# Values estimated by a neural network for known or invented materials

## C₁₂H₃₄Cl₂Li₄O₂P₂Pt [P1̄]
ML-r²SCAN+rVV10 results
elastic tensor component C44: 5 GPa

## BaCaCuO₈P₂ [P1̄]
ML-r²SCAN shifted to the HSE06 gap results
long-wavelength Δn: 0.06

## N₃TaZn₂ [C2/m]
ML-HSE06 results
index of refraction (n): 2.7

## SrLaYO4 [Pnma]
ML-r2SCAN results
B: 111 GPa

## Zn2As2O7 [C2/m]
ML-r²SCAN+rVV10 results
mean atomic volume: 12 A^3/atom

## MnNiO₄V [C222₁]
ML-r²SCAN+U shifted to the HSE06 gap results
long-wavelength limit of the optical refractive index n∞: 2.3

## AlGePSr₂ [P2₁/m], substitutional B on the Ge site (BGe)
ML-DD-RSH-CAM results
remark: further charges may be stable
(1−/0) charge transition level below the CBM: 0.4 eV

## AlBrCaTe [P3m1]
ML-r²SCAN+rVV10 results
splitting between the lowest and second-lowest conduction bands: 1.0 eV